Machine-learning estimates, not calculations

Calculations on a complex of substitutional aluminum and substitutional beryllium in diamond cubic silicon [No. 227] with ML-estimated HSE (remark: shallow levels aren't counted) yield an ε(1-/2-) − Ev of 0.48 eV.
Calculations on a complex of substitutional phosphorus and interstitial manganese in diamond (carbon) with ML-predicted HSE (remark: shallow levels aren't counted) yield an ε(1+/0) − Ev of 3.16 eV.
Calculations on a complex of a sulfur substitutional on oxygen and an oxygen self-interstitial in alpha-alumina with ML-predicted HSE (remark: shallow levels aren't counted) yield an ε(2+/1+) − Ev of 2.2 eV.
With ML-HSE, we obtain for a complex of a titanium substitutional on gallium and interstitial copper in alpha-gallium nitride (remark: shallow levels aren't counted) an ε(3+/2+) − Ev of 0 eV.
With ML-predicted HSE, we obtain for Fe on Ga's site next to Ta on Ga's site in InGaZnO4 [P2/m] (an ordered alloy) (remark: shallow levels aren't counted) an ε(2+/1+) − Ev of 1.9 eV.
With ML-predicted HSE, we obtain for a complex of a strontium substitutional on lanthanum and a zinc substitutional on lanthanum in hexagonal lanthanum oxide [No. 164] (remark: shallow levels aren't counted) an ε(1-/2-) − Ev of 1.05 eV.
With surrogate HSE, we obtain for Ag on C's site next to interstitial O in 4H-SiC [P63mc] (remark: shallow levels aren't counted) an ε(2-/3-) − Ev of 2.97 eV.
With estimated HSE, we obtain for a complex of antisite gallium on the oxygen sublattice and a phosphorus substitutional on oxygen in β-gallium oxide [No. 12] (remark: shallow levels aren't counted) an ε(2+/0) − Ev of 2.79 eV.
Calculations on F on O's site next to Nb on Zn's site in wurtzite ZnO [P63mc] with surrogate HSE (remark: shallow levels aren't counted) yield an ε(4+/3+) − Ev of 1.15 eV.
With ML-predicted HSE, we obtain for Mn on Al's site next to interstitial H in wurtzite AlN [P63mc] (remark: shallow levels aren't counted) an ε(1+/0) − Ev of 1.53 eV.
With ML-estimated HSE, we obtain for a complex of a manganese substitutional on silicon and interstitial fluorine in zircon (ZrSiO4) (remark: shallow levels aren't counted) an ε(1-/2-) − Ev of 3.45 eV.
With estimated HSE, we obtain for a complex of a rhenium substitutional on lanthanum and a zirconium substitutional on aluminum in rhombohedral lanthanum aluminate [No. 167] (remark: shallow levels aren't counted) an ε(2+/1+) − Ev of 3.51 eV.
Calculations on a complex of a sodium substitutional on hafnium and a zirconium substitutional on hafnium in monoclinic hafnium oxide [No. 14] with surrogate HSE (remark: shallow levels aren't counted) yield an ε(0/1-) − Ev of 0.85 eV.
Calculations on interstitial Cu next to interstitial K in alpha-quartz SiO2 [P3221] with estimated HSE (remark: shallow levels aren't counted) yield an ε(0/2-) − Ev of 7.54 eV.
With estimated HSE, we obtain for a complex of a strontium substitutional on copper and a zinc substitutional on copper in cuprite (cuprous oxide) (remark: shallow levels aren't counted) an ε(1+/0) − Ev of 1.45 eV.
Calculations on a complex of a fluorine substitutional on germanium and interstitial oxygen in zinc-blende Si0.5Ge0.5 [No. 216] (ordered alloy phase) with estimated HSE (remark: shallow levels aren't counted) yield an ε(3+/2+) − Ev of 0.07 eV.
Calculations on a complex of antisite zinc on the tellurium sublattice and interstitial copper in zinc telluride [No. 216] with estimated HSE (remark: shallow levels aren't counted) yield an ε(2+/1+) − Ev of 1.41 eV.
With ML-estimated HSE, we obtain for a vacancy of O next to interstitial Fe in bixbyite In2O3 [Ia-3] (remark: shallow levels aren't counted) an ε(2+/1+) − Ev of 2.39 eV.
With estimated HSE, we obtain for a complex of a sulfur substitutional on arsenic and interstitial carbon in zinc-blende gallium arsenide [No. 216] (remark: shallow levels aren't counted) an ε(1+/0) − Ev of 0.65 eV.
Calculations on a complex of a sodium substitutional on hafnium and a hafnium vacancy in ordered Hf0.5Zr0.5O2 [No. 7] (ordered alloy phase) with surrogate HSE (remark: shallow levels aren't counted) yield an ε(1-/2-) − Ev of 1.68 eV.
With ML-HSE, we obtain for Cu on Ge's site next to interstitial Cu in rutile GeO2 [P42/mnm] (remark: shallow levels aren't counted) an ε(1+/0) − Ev of 0.78 eV.
With estimated HSE, we obtain for Cl on O's site next to Nb on Zr's site in monoclinic ZrO2 [P21/c] (remark: shallow levels aren't counted) an ε(0/1-) − Ev of 4.93 eV.
With ML-HSE, we obtain for a complex of a silver substitutional on silicon and a carbon substitutional on silicon in beta-silicon nitride (remark: shallow levels aren't counted) an ε(1+/0) − Ev of 0.46 eV.
Calculations on a complex of a titanium substitutional on boron and a boron vacancy in h-boron nitride with surrogate HSE (remark: shallow levels aren't counted) yield an ε(0/1-) − Ev of 2.73 eV.
Calculations on a complex of a niobium substitutional on tin and a sulfur substitutional on oxygen in rutile tin dioxide [No. 136] with estimated HSE (remark: shallow levels aren't counted) yield an ε(7+/5+) − Ev of 0.47 eV.
With ML-predicted HSE, we obtain for a complex of a phosphorus substitutional on sulfur and a silicon substitutional on zinc in zinc-blende ZnS (remark: shallow levels aren't counted) an ε(1+/1-) − Ev of 2.97 eV.
With ML-predicted HSE, we obtain for a complex of a carbon substitutional on cadmium and interstitial potassium in cubic cadmium telluride (remark: shallow levels aren't counted) an ε(3+/1+) − Ev of 0.53 eV.
Calculations on a complex of an arsenic substitutional on oxygen and antisite oxygen on the titanium sublattice in anatase (titanium dioxide) with ML-predicted HSE (remark: shallow levels aren't counted) yield an ε(7+/5+) − Ev of 1.38 eV.
With estimated HSE, we obtain for a complex of a strontium substitutional on zinc and interstitial fluorine in zinc-blende ZnSe [No. 216] (remark: shallow levels aren't counted) an ε(1+/0) − Ev of 0.1 eV.
Calculations on a complex of a sodium substitutional on scandium and interstitial iron in C-type scandium oxide with estimated HSE (remark: shallow levels aren't counted) yield an ε(0/1-) − Ev of 3.18 eV.
Calculations on Sn on Ce's site next to Y on Ce's site in ceria (CeO2) [Fm-3m] with estimated HSE (remark: shallow levels aren't counted) yield an ε(1+/0) − Ev of 0.76 eV.